Estimates, from a fitted model

For each compound: ML-estimated band gap [eV]; ML-estimated melting point [kelvin]
PbTe0.6O0.35S0.0485Se0.0015: 0.65, 1012
GdMnAgSe3: 1.6, 1363
CaFeBiO6: 1.5, 1359
Ba3TeMo2O9 (P-3c1): 2.3, 1469
Ba3N2: 0.8, 1203
K3GaAs2: 1.1, 971
PtRuS3: 0.66, 1346
Sr3Si(SbS4)2: 2.1, 1192
Ca0.3Hg0.7BrI: 2.7, 611
Gd4Te3O4: 1.3, 1883
MnTbAg0.5Na0.5Se3: 1.7, 1378
TmAgS2: 2.5, 1477
Cu2HgSnS3.3Se0.7 (Pmn21): 0.9, 1085
KSr0.15Fe1.85BiO5: 2.0, 1352
Sr4TeP2S8: 2.6, 1302
Nb2Ag3CuSe12: 1.1, 989
La0.01Y0.99VSe2O8: 2.6, 1017
Ba2SrAg2(SO)2: 2.4, 1561
Sm2Y3NbFe2O13: 2.2, 1986
AsOCl: 4.2, 422
MgAgAsO4: 3.5, 1218
Cd0.7Hg0.3S: 1.8, 1404
Na2SrGeTe0.05S3.95: 3.6, 1274
Ba2LuGaO5: 4.6, 2040
Sr0.95Zr0.98Cu0.02O3: 4.8, 2861
Cs2Se: 3.3, 919
Sr3SnBr2O4: 3.7, 1734
CsPbI1.15Br1.85: 2.2, 786
GaAsCl6: 4.1, 339
NaCdP: 1.1, 1144
Zr3Hg2N3F5: 2.7, 1343
Sn2SbS1.87Se0.13I3: 1.6, 673